{"formula": "Ta4Ga28Pd3Ru8Rh21", "sg": "P6_3/mmc, No. 194", "xc": "ML-DFT-r2SCAN", "Q_LSP (−ε′/ε″) at 633 nm": 0.02}
{"formula": "Cr2Pd3", "sg": "I4/mmm, No. 139", "xc": "ML-DFT-r2SCAN", "Q_LSP (−ε′/ε″) at 633 nm": 0.34}
{"formula": "SrCu4Si2", "sg": "I4/mcm, No. 140", "xc": "ML-DFT-r2SCAN", "Q_LSP (−ε′/ε″) at 633 nm": 0.03}
{"formula": "Sr2Au3In4Sn", "sg": "P-4m2, No. 115", "xc": "ML-DFT-r2SCAN", "Q_LSP (−ε′/ε″) at 633 nm": 0.41}
{"formula": "La2Pd2Zr6P", "sg": "Amm2", "xc": "ML-DFT-r2SCAN", "Q_LSP (−ε′/ε″) at 633 nm": 0.21}
{"formula": "Sr8Mg4In9Rh3", "sg": "P-6m2, No. 187", "xc": "ML-DFT-r2SCAN", "Q_LSP (−ε′/ε″) at 633 nm": 0.40}
{"formula": "Sr2PtAl7", "sg": "P4mm", "xc": "ML-DFT-r2SCAN", "Q_LSP (−ε′/ε″) at 633 nm": 0.11}
{"formula": "La2CuZn4Rh3", "sg": "P-4m2, No. 115", "xc": "ML-DFT-r2SCAN", "Q_LSP (−ε′/ε″) at 633 nm": 0.17}
{"formula": "Ba2IrPt3Na4", "sg": "P-4m2, No. 115", "xc": "ML-DFT-r2SCAN", "Q_LSP (−ε′/ε″) at 633 nm": 0.06}
{"formula": "Mg2Pd2In3", "sg": "C2/m, No. 12", "xc": "ML-DFT-r2SCAN", "Q_LSP (−ε′/ε″) at 633 nm": 0.44}
{"formula": "ZnInCo2Ir2Pt2", "sg": "P4/mmm", "xc": "ML-DFT-r2SCAN", "Q_LSP (−ε′/ε″) at 633 nm": 0.21}
{"formula": "Mg4Ta3", "sg": "P6/mmm", "xc": "ML-DFT-r2SCAN", "Q_LSP (−ε′/ε″) at 633 nm": 0.36}
{"formula": "Pd2SbSn", "sg": "Fm-3m", "xc": "ML-DFT-r2SCAN", "Q_LSP (−ε′/ε″) at 633 nm": 0.75}
{"formula": "SrCu2Si", "sg": "R-3m, No. 166", "xc": "ML-DFT-r2SCAN", "Q_LSP (−ε′/ε″) at 633 nm": 0.46}
{"formula": "BaIrCuIn5", "sg": "Imm2, No. 44", "xc": "ML-DFT-r2SCAN", "Q_LSP (−ε′/ε″) at 633 nm": 0.44}
{"formula": "BaPt3GaAl", "sg": "Cmcm, No. 63", "xc": "ML-DFT-r2SCAN", "Q_LSP (−ε′/ε″) at 633 nm": 0.25}